cubic Rb2BeSiO4(110) slab (space group F-43m), from the bulk band edges | ML-HSE | ionisation energy 5.06 eV
monoclinic Cs2SiSeS2 (space group C2/m) | ML-r2SCAN+rVV10 | G-modulus 6.2 GPa
orthorhombic V-Mg-Pd compound VMg4Pd (space group Cmcm) | ML-r2SCAN+rVV10 | B_0 62 GPa
amorphous Al0.6Ti0.4O1.7 on a 4H-SiC substrate | ML-r2SCAN with hybrid band edges (remark: a learned potential made the glass; this method failed a lab check) | conduction band discontinuity (barrier for electrons) 0.12 eV
orthorhombic MgGeN2 (magnesium germanium nitride) (space group Pna21), migration of the Mg vacancy, ion charge: 2, path: the easiest | ML-HSE06 on a learned potential's paths | migration energy ΔE_m 0.85 eV
orthorhombic Pb5RuSn4O15 (lead ruthenium tin oxide) (space group Cmm2) | ML-r²SCAN | electronic part of the relative permittivity (ε_el) 6.03
rhombohedral Au6Ca4SiTe (space group R3m) | ML-r2SCAN, quasi-harmonic to first order | mean linear thermal expansion coefficient at 300 K from r2SCAN 17.6 ×10⁻⁶ K⁻¹
amorphous Ge27Ag12S44Te17 | ML-r2SCAN+rVV10 (remark: a learned potential made the glass) | ΔE_f -0.14 eV atom⁻¹